The following values are all machine-learning estimates of the named functional's results, rather than calculations or measurements. Some random noise has been added.

The ML-estimated HSE06 prediction for the binding energy Eb for neutral defects (> 0 is attractive) of Zr on Ge's site next to interstitial Nb in zinc-blende SiGe (F-43m, an ordered alloy) is 1.46 eV.
The entry for a defect pair of Au replacing Si and Cd replacing Si in zinc-blende SiGe (F-43m, #216, modeled as an ordered alloy) records the ML-estimated HSE06 binding energy Eb for neutral pair from neutral constituents (> 0 is attractive) as 0.5 eV.
Question: For the Mn_i defect trapped by the vacancy-dopant cluster Be3V in Ge, what is the interstitial detachment energy (cost of moving the added interstitial far from the cluster, all species neutral) in ML-estimated HSE06? Answer: 2.25 eV.
ML-estimated HSE06 | a vacant site bordered by one C in substitutional positions in Ge (germanium) after capturing one C atom in an interstitial position (remark: all defects neutral) | stepwise interstitial binding energy | 3.9 eV
For the hydrogen–tantalum complex (H_Ge–Ta_i) in zinc-blende SiGe (alloy in an ordered configuration), we find the ML-estimated HSE06 complex binding energy (energy cost of separating the pair) for neutral defects to be about 2.74 eV.
ML-estimated HSE06 binding energy (positive if they attract) (between neutral defects) for interstitial Na next to interstitial Sc in diamond cubic Si (Fd-3m): about 0.8 eV.
The ML-estimated HSE06 result for the total binding energy (fully separated minus clustered, neutral charge states throughout) of the vacancy-centred PIn3V cluster in diamond cubic Si (Fd-3m) is 6.5 eV.
Note on a H–F defect pair (H_{i}–F_{Ge}) in zinc-blende GeSi (an ordered alloy): E_bind (neutral defects, positive = bound) with ML-estimated HSE06 is 2.6 eV.
The ML-estimated HSE06 data give the sequential binding energy (energy with which the preformed neutral cluster holds one further neutral interstitial) for diamond-cubic Ge (Fd-3m) containing an extra Ni atom between lattice sites attached to a vacancy with three Sn on neighbouring lattice sites as 2.1 eV.
The short answer is that the ML-estimated HSE06 trap binding energy (last interstitial only, all species neutral, positive if trapped) for diamond cubic Si containing the H interstitial attached to the Be2V cluster is about 2.16 eV.
[ML-estimated HSE06] The binding energy Eb (energy released on pairing) for neutral defects for Ca on a lattice site neighboring an interstitial Ni atom in Si is 2.2 eV.
If ML-estimated HSE06 is used for the hydrogen-titanium pair (H_i–Ti_Ge) in diamond-cubic germanium, the resulting binding energy (positive if they attract) (between neutral defects) is about 1.27 eV.
This section concerns a B_i-Fe_Si pair in zinc blende SiGe (an ordered alloy), whose binding energy (positive if they attract) (between neutral defects) in ML-estimated HSE06 is 3.3 eV.
When a vacancy with one Ga and two Be on neighbouring lattice sites in germanium (Ge) (remark: all defects neutral) is treated with ML-estimated HSE06, the overall binding energy is about 1.58 eV.
The sequential binding energy (energy with which the preformed neutral cluster holds one further neutral interstitial) obtained with ML-estimated HSE06 for diamond-cubic Ge (Fd-3m) containing an extra Co atom between lattice sites attached to the vacancy-dopant cluster Ga4V is 2.36 eV.
This section concerns a nearest-neighbor Al_i–Ga_Ge pair in α-Ge, whose E_bind (positive = bound) for neutral pair from neutral constituents in ML-estimated HSE06 is 1.1 eV.
